Learned estimates of DFT results (not calculations):

Nb3TaLi4O12 (#146), silicon dopant on an oxygen site (Si_O), in the growth regime where the defect forms most readily / ML-r²SCAN with HSE06 band edges (remark: further charges may be stable) / formation energy with the Fermi level at midgap 0.6 eV
Sn2Mg2Y2F17 (#2) / ML-r²SCAN and HSE06 / ε(0) 7
trigonal Ge2As2Te5(0001)/orthorhombic BaMgF4(010) stack / ML-r²SCAN+rVV10 with HSE06 band edges / valence band offset Ev(Ge2As2Te5) − Ev(BaMgF4) 5.3 eV
strontium monosilicide (#14) / ML-r²SCAN, quasi-harmonic to first order / average linear CTE at 300 K (r2SCAN) 13 ×10⁻⁶ K⁻¹